At the ML model of a learned potential level, Mg–Si–Ta–O–N glass (21.8 at.% Mg, 12.6 at.% Si, 7.5 at.% Ta, 43 at.% O and 15.1 at.% N) shows a dens. of 4.23 g/cm³. According to an ML model of a learned potential, Si–La–Sc–O–N glass (23.4 at.% Si, 9.7 at.% La, 4.1 at.% Sc, 53.4 at.% O and 9.4 at.% N) has a dens. of 3.77 g/cm³. According to an ML model of a learned potential, GeSiAsTe glass (atomic ratio Ge:Si:As:Te = 29:8:46:17) has a dens. of 4.83 g/cm³. At the ML model of a learned potential level, Ge$_7$Se$_3$ glass shows a dens. of 4.75 g/cm³. At the ML model of a learned potential level, SiAsS glass (atomic ratio Si:As:S = 12:35:53) shows a dens. of 2.65 g/cm³. At the ML model of a learned potential level, amorphous As89Y11 oxide shows a dens. of 3.70 g/cm³. At the ML model of a learned potential level, GeAsSeS glass (atomic ratio Ge:As:Se:S = 16:36:13:35) shows a dens. of 3.51 g/cm³. At the ML model of a learned potential level, Si–Mg–Sr–O glass (28.6 at.% Si, 4.6 at.% Mg, 2.5 at.% Sr and 64.3 at.% O) shows a dens. of 2.44 g/cm³. According to an ML model of a learned potential, amorphous As33Si12Se29S26 has a dens. of 3.26 g/cm³. According to an ML model of a learned potential, amorphous Mg65Si35 oxynitride with 34% N has a dens. of 2.86 g/cm³. According to an ML model of a learned potential, Ga–Y–Al–O glass (16 at.% Ga, 15.6 at.% Y, 8.4 at.% Al and 60 at.% O) has a dens. of 4.43 g/cm³. At the ML model of a learned potential level, amorphous Sb18Ga7La11Se64 shows a dens. of 5.22 g/cm³. At the ML model of a learned potential level, SiAsSbS glass (atomic ratio Si:As:Sb:S = 47:38:9:6) shows a dens. of 3.97 g/cm³. According to an ML model of a learned potential, GaSiSeS glass (atomic ratio Ga:Si:Se:S = 21:8:57:14) has a dens. of 3.85 g/cm³. According to an ML model of a learned potential, GeSbSeS glass (atomic ratio Ge:Sb:Se:S = 6:11:66:17) has a dens. of 4.08 g/cm³. At the ML model of a learned potential level, GaGeS glass (atomic ratio Ga:Ge:S = 33:13:54) shows a dens. of 3.46 g/cm³.